crystal  symmetry  functional  average electron effective mass [m_0]
ordered LiIn1.5Ga1.5Te2As2  P-4m2  ML-r²SCAN+rVV10  0.10
CdCo3O4  P31m  ML-DFT-r2SCAN  0.3
InSb3Te4Se3  Pm  ML-DFT-r2SCAN  0.26
Ac2GaH8C18N5  P21/m  ML-r²SCAN+rVV10  0.8
FrBrF6  R-3  ML-DFT-r2SCAN  7
CsLiGeSe2S  P-421m  ML-r²SCAN+rVV10  0.6
KPrSiSe4  P21  ML-r²SCAN+rVV10  1.1
Au2TeBr6  R-3  ML-r²SCAN+rVV10  1.0